Machine-learning estimates, not calculations

crystal  space group  system  method  result
α-Al2O3  -  F_O–Cu_i complex  ML-predicted HSE06  E_bind (> 0 is attractive) for neutral defects 3.06 eV
hexagonal GeO2  -  Sn_Ge–H_i complex  surrogate HSE06  E_bind (> 0 is attractive) for neutral defects 0.33 eV
wurtzite AlN  P63mc  As_N–S_N complex  estimated HSE06  E_bind (> 0 is attractive) for (As_N–S_N)^3+ from As_N^2+ + S_N^+ -0.57 eV
4H-SiC  -  Ge_Si–H_i complex  ML-HSE06  E_bind (> 0 is attractive) for p-type limit, E_F = E_v 0.14 eV
monoclinic ZrO2  P21/c  Na_Zr–H_i complex  surrogate HSE06  E_bind (> 0 is attractive) for (Na_Zr–H_i)^2- from Na_Zr^3- + H_i^+ 1.19 eV
InGaZnO4  P2/m  Na_In–W_In complex, atomically ordered alloy  ML-estimated HSE06  E_bind (> 0 is attractive) for p-type limit, E_F = E_v 0.75 eV
zinc-blende InP  F-43m  As on In's site next to As on In's site  estimated HSE06  E_bind (> 0 is attractive) for E_F = E_v + E_g/2 0.34 eV
2H-WS2  P63/mmc  La on W's site next to Sc on W's site  estimated HSE06  E_bind (> 0 is attractive) for E_F = E_v + E_g/2 0.16 eV
bixbyite In2O3  Ia-3  C_O–Li_In complex  ML-estimated HSE06  E_bind (> 0 is attractive) for (C_O–Li_In)^2+ from C_O^4+ + Li_In^2- 4.18 eV
ordered Hf0.5Zr0.5O2  Pc  Te_O–Vac_Hf complex, atomically ordered alloy  ML-HSE06  E_bind (> 0 is attractive) for neutral defects 6.49 eV
Si2N2O  Cmc21  I_N–Lu_Si complex  ML-predicted HSE06  E_bind (> 0 is attractive) for neutral defects 3.57 eV
α-quartz SiO2  P3221  Ag_Si–Ga_Si complex  estimated HSE06  E_bind (> 0 is attractive) for (Ag_Si–Ga_Si)^0 from Ag_Si^0 + Ga_Si^0 1.27 eV
hexagonal GaN  -  Hf_Ga–C_i complex  estimated HSE06  E_bind (> 0 is attractive) for neutral defects 1.46 eV
zinc-blende Si0.5Ge0.5  -  Ga_Si–Sn_Si complex, atomically ordered alloy  estimated HSE06  E_bind (> 0 is attractive) for p-type limit, E_F = E_v -0.02 eV
wurtzite ZnO  P63mc  Te_O–Zr_Zn complex  estimated HSE06  E_bind (> 0 is attractive) for neutral defects 0.02 eV
monoclinic HfO2  -  Ba_Hf–La_Hf complex  surrogate HSE06  E_bind (> 0 is attractive) for (Ba_Hf–La_Hf)^0 from Ba_Hf^0 + La_Hf^0 0.7 eV
zinc-blende ZnS  -  O_S–Vac_Zn complex  ML-estimated HSE06  E_bind (> 0 is attractive) for neutral defects 0.77 eV
c-Si  -  Se_Si–Fe_i complex  estimated HSE06  E_bind (> 0 is attractive) for (Se_Si–Fe_i)^+ from Se_Si^+ + Fe_i^0 0.43 eV
ceria (CeO2)  -  As_O–Sb_Ce complex  ML-estimated HSE06  E_bind (> 0 is attractive) for neutral defects 2.26 eV
zircon-type HfSiO4  -  Sc_Si–Si_i complex  estimated HSE06  E_bind (> 0 is attractive) for (Sc_Si–Si_i)^- from Sc_Si^- + Si_i^0 0.72 eV
zinc-blende GaAs  F-43m  interstitial Cl next to interstitial Mn  ML-HSE06  E_bind (> 0 is attractive) for (Cl_i–Mn_i)^0 from Cl_i^- + Mn_i^+ 0.97 eV
c-BAs  -  C_As–In_B complex  ML-predicted HSE06  E_bind (> 0 is attractive) for neutral defects 0.79 eV
C  Fd-3m  As on C's site next to interstitial Fe  ML-estimated HSE06  E_bind (> 0 is attractive) for n-type limit, E_F = E_c 2.84 eV
beta-Ga2O3  -  P_Ga–Vac_Ga complex  estimated HSE06  E_bind (> 0 is attractive) for E_F = E_v + E_g/2 2.56 eV
2H-WSe2  -  C_Se–Se_i complex  ML-estimated HSE06  E_bind (> 0 is attractive) for (C_Se–Se_i)^2- from C_Se^2- + Se_i^0 0.46 eV
hexagonal La2O3  P-3m1  Al_La–Li_La complex  ML-predicted HSE06  E_bind (> 0 is attractive) for E_F = E_v + E_g/2 0.23 eV